α-CaF₂(110) on a hexagonal TiSe(10-10) substrate / ML-r2SCAN+rVV10 (remark: this method failed a lab check) / ideal work of separation (W_sep): 0.4 J m-2
pyrite-type PdSb₂(100) on a body-centered cubic Nb(111) substrate / ML-r2SCAN+rVV10 (remark: this method failed a lab check) / ideal work of separation (W_sep): 3.1 J m-2
3C-Ag(110) on a NiAs-type RhTe(10-10) substrate / ML-r2SCAN+rVV10 (remark: this method failed a lab check) / ideal work of separation (W_sep): 1.4 J m-2
L12 ThRh₃(100) on a cubic CaS(100) substrate / ML-r2SCAN+rVV10 (remark: this method failed a lab check) / ideal work of separation (W_sep): 1.9 J m-2
cubic V₃Sb(100) on an orthorhombic Ta₂Si(001) substrate / ML-r2SCAN+rVV10 (remark: this method failed a lab check) / ideal work of separation (W_sep): 4.5 J m-2
cubic InP(110) on a tetragonal AlInAs₂(112) [zincblende (110)] substrate / ML-r2SCAN+rVV10 (remark: this method failed a lab check) / ideal work of separation (W_sep): 1.8 J m-2
P4/mmm Sr2Nb5O9(001) on P42/nmc Zn3P2(100) / ML-r2SCAN+rVV10 (remark: this method failed a lab check) / ideal work of separation (W_sep): 1.0 J m-2
cubic Ca₃SnO(110) on a rhombohedral MgAl₂Se₄(0001) substrate / ML-r2SCAN+rVV10 (remark: this method failed a lab check) / ideal work of separation (W_sep): 0.4 J m-2